About these data: all values are estimated by a machine-learned model of the named method and are neither calculated nor measured. Some random noise has been added.

The ML-estimated HSE06 hybrid DFT prediction for the association energy (neutral defects, isolated defects minus complex) of a C atom occupying a Zn lattice site paired with an As atom occupying a Zn lattice site (C$_{\mathrm{Zn}}$–As$_{\mathrm{Zn}}$) in zinc-blende ZnSe is about 0.8 eV.
Going by ML-estimated HSE06 hybrid DFT, the complex binding energy (neutral defects, positive = bound) for interstitial Ni next to interstitial W in HfSiO4 (I41/amd) should be 1.65 eV.
If you need the complex binding energy (energy released on pairing) for neutral defects for In replacing Zr paired with Cl at an interstitial site (In_{Zr}–Cl_{i}) in monoclinic zirconia, ML-estimated HSE06 hybrid DFT gives about 0.7 eV.
This section concerns a pair made of Ge at the Hf position and interstitial Hf in hafnon (hafnium orthosilicate), whose binding energy of the complex for neutral pair from neutral constituents (positive means attraction) in ML-estimated HSE06 hybrid DFT is about 5.2 eV.
For reference, the ML-estimated HSE06 hybrid DFT binding energy (energy released when two neutral defects form a neutral pair) for an extra Cl atom on the monolayer paired with one Cl atom in place of a host Se atom at nearest-neighbour distance in monolayer MoSe2 is 1.44 eV.
Next is an O vacancy paired with a F dopant on an O site in B1 magnesium oxide, where ML-estimated HSE06 hybrid DFT puts the binding energy (positive if they attract) (between neutral defects) at about 0.80 eV.
The ML-estimated HSE06 hybrid DFT functional places the E$_b$ (positive = bound) for neutral pair from neutral constituents for H on O's site next to In on Y's site in cubic Y2O3 (Ia-3) at 0.3 eV.
If you need the association energy for neutral pair from neutral constituents (positive if bound) for C on Sn's site next to interstitial Au in alpha-SnO (P4/nmm), ML-estimated HSE06 hybrid DFT gives 1.1 eV.
